The numbers that follow are not calculations or measurements: all are machine-learned estimates of what the specified method would give. Some random noise has been added.

The ML-estimated DFT-r2SCAN result for the segregation energy (dopant energy at the best interface site minus that inside the semiconductor) of Bi occupying one Si site placed at the Mg-on-SiGe (001) interface (remark: an idealized interface) is about -2.63 eV.
This section concerns the Nb (110)/BaO-terminated BaTiO3 (001) (cubic perovskite type) stack with N at a coverage of 3/4 ML between the layers (remark: this method failed a lab check: a work of adhesion's change between two substrates), whose relaxed separation work in ML-estimated r2SCAN+rVV10 is 1.17 J m-2.
The ML-estimated DFT-r2SCAN number for the interface segregation energy of RhSi on SiGe (001) with one Co atom in an interstitial position at the interface (remark: an idealized interface) is -1.6 eV.
The ML-estimated DFT-r2SCAN value of the dopant segregation energy (positive if the dopant prefers the semiconductor interior to every interface site) for Ru at an interstitial site located at the Ge (111)/PtGe2 boundary (remark: an idealized interface) is -2.27 eV.
The ML-estimated DFT-r2SCAN number for the dopant segregation energy of the ScB2/Ge (001) interface with an interstitial Fe atom (remark: an idealized interface) is -3.0 eV.
